Learned estimates of DFT results for possibly hypothetical materials (not calculations)

ML-r²SCAN+rVV10 gives Fr2LiAcBr6 (Fm-3m) an average electron effective mass of 0.36 m₀.

ML-r²SCAN+rVV10 gives CH5 (P2/m) an average electron effective mass of 0.88 m₀.

ML-r²SCAN predicts that AlCdCsF₆ (Imma, #74) has an average electron effective mass of 0.59 m₀.

ML-r²SCAN+rVV10 predicts that PaIBr3 (C2/m) has an average electron effective mass of 12.4 m₀.

ML-r²SCAN+rVV10 gives HgCuTeBr (Pmma, #51) an average electron effective mass of 0.30 m₀.

ML-r²SCAN+U predicts that Mo₂Cs₂O₅ (C2/m, #12) has an average electron effective mass of 6.1 m₀.

ML-r²SCAN+U predicts that LaSr₃Si₂O₈ (P1, #1) has an average electron effective mass of 2.33 m₀.

ML-r²SCAN+rVV10 predicts that C₃H₄N₄Na₂O₇ (C2/c, #15) has an average electron effective mass of 10.3 m₀.

ML-r²SCAN gives LaHZrN₂ (P2₁/m, #11) an average electron effective mass of 0.70 m₀.

ML-r²SCAN+rVV10 predicts that PaCu₂Tl₂Te₄ (C2/m, #12) has an average electron effective mass of 1.87 m₀.

ML-r²SCAN+rVV10 predicts that CuMgInTe3 (Cm) has an average electron effective mass of 0.134 m₀.

ML-r²SCAN predicts that BaKB₅O₉ (P2₁/c, #14) has an average electron effective mass of 0.62 m₀.

ML-r²SCAN+U gives MnSr₂PO₆ (I4/m, #87) an average electron effective mass of 1.10 m₀.

ML-r²SCAN gives CsCu(CS)3 (Fm-3m) an average electron effective mass of 1.20 m₀.

ML-r²SCAN+U+rVV10 gives MnSrKBr₅ (Pm, #6) an average electron effective mass of 0.60 m₀.

ML-r²SCAN predicts that GaInNd₂N₄ (P4bm, #100) has an average electron effective mass of 0.32 m₀.